Values estimated by a neural network (not simulated directly):

When a ScB2/AlGaSb2 (001) stack is calculated with ML-r2SCAN, the interface energy per unit area is 1.3 J/m^2.

We ran ML-r2SCAN on a Mo3Ga/SiGe (001) stack and found that its interface energy per unit area is 1.3 J/m^2.

When a NbIr/GaP (110) stack is calculated with ML-r2SCAN, the interface energy per unit area is 0.8 J/m^2.

We ran ML-r2SCAN on VAu2 on GaAs(001) and found that its interface energy per unit area is 0.8 J/m^2.

When a ScSn2/Si (001) stack is calculated with ML-r2SCAN, the interface energy per unit area is 0.6 J/m^2.

We ran ML-r2SCAN on an YS/Si (001) stack, with segregated Er and found that its interface energy per unit area is 0.3 J/m^2.

When Zr2Cu on BP(110) is calculated with ML-r2SCAN, the interface energy per unit area is -0.3 J/m^2.

When an AuCu/O-terminated diamond (001) stack is calculated with ML-r2SCAN, the interface energy per unit area is -0.8 J/m^2.